# Values estimated by a neural network

Cr3FeBC3 (space group Pm) was studied in ML-r2SCAN meta-GGA, where its volume magnetization μ$_{0M}$ equals 0.01 T. Within ML-r2SCAN meta-GGA, ScLa$_2$N$_3$ (space group Cc) (300 K) is found to have a phonon frequency at which cumulative κ$_{lat}$ reaches 90% of the total of 179 cm^-1. Within ML-r2SCAN meta-GGA, NbSi (space group I41/a) is found to have an ε$_2$ at 1.5 eV excluding the intraband (Drude) term of 27. Within ML-r2SCAN meta-GGA, NaCaNd$_3$Bi$_2$Te$_2$O$_{13}$ (space group C2/m) is found to have a cohesive energy (E$_{coh}$) of 5.1 eV per atom. SrPtSi (space group Pnma) was studied in ML-r2SCAN meta-GGA, where its ε$_2$ at 1 eV excluding the intraband (Drude) term equals 31. Within ML-r²SCAN+U, BaPd(BO$_3$)$_2$ (space group R$\bar{3}$) is found to have a vibrational Helmholtz energy A$_{vib}$ at 298 K of 72 meV/atom. K$_2$Rb$_3$Fe$_5$F$_{20}$ (space group Cmcm) was studied in ML-r²SCAN+U, where its hole effective mass along the c axis equals 14 m_e. Within ML-r²SCAN shifted to the HSE06 gap + SOC, Y$_4$Te$_3$Se$_3$ (space group R3m) is found to have a Δn(589 nm) of 0.18.